Estimated by a model fitted to DFT

We ran ML-estimated r2SCAN+rVV10 on cubic AcH2(110)/rhombohedral LaAlO3(11-20) (remark: this method failed a lab check: work of separation) and found that its interfacial work of separation is 1.2 J/m².